Task: estimate the ML-RPBE result for MnRu$_{2}$Al (111) (space group P4/mmm, No. 123).
Answer: OH adsorption energy (RPBE) -0.4 eV

Task: estimate the ML-BEEF-vdW, on RPBE's structures result for a (100)-oriented surface of tetragonal NdCo2As2 (neodymium cobalt arsenide) (space group I4/mmm).
Answer: E$_{ads}$(O) from BEEF-vdW -0.8 eV

Task: estimate the ML-RPBE result for SrLa$_{2}$Zn$_{3}$Au$_{18}$ (120) (space group Pmn2$_{1}$, No. 31).
Answer: RPBE adsorption energy of H 0.0 eV

Q: What does ML-r²SCAN give for Sn$_{2}$NiTi$_{3}$N$_{6}$ (31$\bar{2}$) (space group P2/m, No. 10)?
A: The F adsorption energy (r2SCAN) is -0.9 eV.

Task: estimate the ML model of the study of adsorption in HSE06+D4 (starting from r2SCAN's structures) result for W$_{5}$Ge$_{3}$ (0001) (space group P6$_{3}$/mcm, No. 193).
Answer: ΔE$_{ads}$(OH) at the HSE06-D4 level -1.3 eV

Task: estimate the ML-r²SCAN result for NbTc$_{2}$Si (100) (space group P4$_{2}$/n, No. 86).
Answer: Cl adsorption energy (r2SCAN) -2.1 eV

Q: What does ML-r²SCAN give for BaHg$_{4}$PdOF$_{12}$ (103) (space group I$\bar{4}$, No. 82)?
A: The H adsorption energy (r2SCAN) is -1.6 eV.

Task: estimate the ML model of the study of adsorption in HSE06+D4 (starting from r2SCAN+rVV10's structures) result for Ir$_{4}$Te$_{3}$ (010) (space group Pnnm, No. 58).
Answer: adsorption energy ΔE_S calculated with HSE06+D4 -0.5 eV

Q: What does ML-RPBE give for Bi$_{3}$O$_{4}$ (131) (space group Cmmm, No. 65)?
A: The RPBE adsorption energy of O is 1.0 eV.

Task: estimate the ML model of the study of adsorption in HSE06+D4 (starting from r2SCAN's structures) result for Ta$_{16}$CuRu$_{4}$ (103) (space group Imm2, No. 44).
Answer: ΔE$_{ads}$(CO) at the HSE06-D4 level -3.3 eV

Task: estimate the ML-r²SCAN result for NaLu$_{3}$O$_{5}$ (21$\bar{3}$4) (space group R3, No. 146).
Answer: r²SCAN adsorption energy of OOH 3.0 eV

Q: What does an ML model of the study of adsorption in HSE06+D4 (starting from r2SCAN's structures) give for NaRuO$_{3}$ (01$\bar{1}$2) (space group R$\bar{3}$c, No. 167)?
A: The ΔE$_{ads}$(NH$_{3}$) at the HSE06-D4 level is -1.2 eV.